Crystal  Symmetry  Functional  Estimated band gap [eV]
Ba12Au6N  R-3  ML-DFT-HSE06  0.00